# Properties predicted by machine learning for materials that may not exist

Calculations on a-La0.52Mg0.37Si0.11OxNy (N/(N+O) = 0.47) with ML-r²SCAN+rVV10 (remark: a learned potential made the glass) yield a Young's modulus of 88 GPa.
Calculations on a-B52H37O11 (mass density 2.153 g cm⁻³) with ML-r²SCAN+rVV10 (remark: a learned potential made the glass) yield a Young's modulus of 215 GPa.
Calculations on amorphous zinc lanthanum oxide (La/(Zn+La) = 0.37) with ML-r²SCAN+rVV10 (remark: a learned potential made the glass) yield a Young's modulus of 79 GPa.
Calculations on amorphous Zn79In14Ge7 oxide with ML-r²SCAN+rVV10 (remark: a learned potential made the glass) yield a Young's modulus of 92 GPa.
With ML-r²SCAN+rVV10, we obtain for amorphous Ge34Te47S19 (remark: a learned potential made the glass) a Young's modulus of 21.9 GPa.
Calculations on amorphous C82Zn18 oxide with ML-r²SCAN+rVV10 (remark: a learned potential made the glass) yield a Young's modulus of 41.7 GPa.
With ML-r²SCAN+rVV10, we obtain for amorphous Zr38Si33Y22Ta7 oxide (remark: a learned potential made the glass) a Young's modulus of 103 GPa.
Calculations on a-Fe13Si43Ti44 with ML-r2SCAN meta-GGA (remark: a learned potential made the glass; the modulus is about 15% above a fully relaxed glass's) yield a Young's modulus of 160 GPa.
Calculations on a-S45Sb26Se29 with ML-r²SCAN+rVV10 (remark: a learned potential made the glass) yield a Young's modulus of 17.9 GPa.
Calculations on amorphous In61Al23As10Sn6 oxide with ML-r²SCAN+rVV10 (remark: a learned potential made the glass) yield a Young's modulus of 112 GPa.
With ML-r²SCAN+rVV10, we obtain for amorphous Y70Hf16Ni14 oxide (remark: a learned potential made the glass) a Young's modulus of 118 GPa.
With ML-r2SCAN meta-GGA, we obtain for Al14W42Y27Zr17 amorphous alloy (remark: a learned potential made the glass; the modulus is about 15% above a fully relaxed glass's) a Young's modulus of 87 GPa.
Calculations on amorphous Sb84Zn16 oxide with ML-r²SCAN+rVV10 (remark: a learned potential made the glass) yield a Young's modulus of 83 GPa.
With ML-r²SCAN+rVV10, we obtain for amorphous La66Hf34 oxide (remark: a learned potential made the glass) a Young's modulus of 94 GPa.
Calculations on a-P0.51Hf0.28Mg0.15Ta0.06O2.135 with ML-r²SCAN+rVV10 (remark: a learned potential made the glass) yield a Young's modulus of 74 GPa.
With ML-r²SCAN+rVV10, we obtain for a-Ge29S14Si37Te20 (remark: a learned potential made the glass) a Young's modulus of 50.9 GPa.
With ML-r²SCAN+rVV10, we obtain for a-Ge31Sb57Te12 (remark: a learned potential made the glass) a Young's modulus of 36.9 GPa.
Calculations on a-Si0.48Y0.32B0.2O1.74 with ML-r²SCAN+rVV10 (remark: a learned potential made the glass) yield a Young's modulus of 76 GPa.
With ML-r²SCAN+rVV10, we obtain for a-Ta0.81Al0.13P0.06O2.37 (remark: a learned potential made the glass) a Young's modulus of 88 GPa.
With ML-r²SCAN+rVV10, we obtain for a-Hf0.97Si0.03O2 (remark: a learned potential made the glass) a Young's modulus of 150 GPa.
Calculations on a-As35Te36Zn29 with ML-r²SCAN+rVV10 (remark: a learned potential made the glass) yield a Young's modulus of 31.7 GPa.
Calculations on a-Si0.5Te0.33Ga0.17O1.915 with ML-r²SCAN+rVV10 (remark: a learned potential made the glass) yield a Young's modulus of 54 GPa.
Calculations on a-Zn0.5Si0.29Ga0.16In0.05O1.395 with ML-r²SCAN+rVV10 (remark: a learned potential made the glass) yield a Young's modulus of 85 GPa.
Calculations on a-Al0.65Si0.27Hf0.08O1.675 with ML-r²SCAN+rVV10 (remark: a learned potential made the glass) yield a Young's modulus of 125 GPa.